Estimates, from a fitted model

# ML-estimated thermal conductivity κ [W/(m K)]; ML-estimated heat of formation [eV/atom]
Te2NiCu is 14 -0.21
Cd0.05Zn0.95Te is 6.4 -0.59
Li4O4Si (P21/c) is 4.0 -2.69
Bi1.1Sb0.9Pt2O is 9 -0.59
LaEuCo2P3 is 5.9 -1.12
Cd0.35Mn0.65Te is 1.7 -0.50
CNi0.01W0.99 is 110 -0.20
Zr2Be3Se7 is 2.0 -1.21